compound & symmetry & theory & m$_h$ [m0] \\
\hline
tetragonal Ce$_4$TeO$_{10}$ & I4/m & ML-r2SCAN+U & 2.4 \\
Ba2V3HBi6O22 & P-1 & ML-r2SCAN+U & 8 \\
CrGeTeO8 & C2221 & ML-r²SCAN & 6 \\
monoclinic CaY$_2$HfSe$_6$ & C2 & ML-r²SCAN & 0.6 \\